Compound	Symmetry	Theory	Formation energy [eV per atom]
ordered Hf$_{1.5}$Zr$_{0.5}$Cd$_{2}$BiB$_{3}$O$_{12}$	#2	ML-r²SCAN	-2.56
CrFr$_{3}$H$_{6}$	#225	ML-r²SCAN	-0.23